an ML model of a dielectric-dependent hybrid with spin–orbit coupling gives NaTa0.25Nb0.75O3/CaZr0.75Ti0.25O3, coherently strained to (001)-oriented LaSc0.25In0.75O3 (remark: this method failed a lab check) a valence band offset ΔEv (positive if lower in CaZr0.75Ti0.25O3) of 0.51 eV.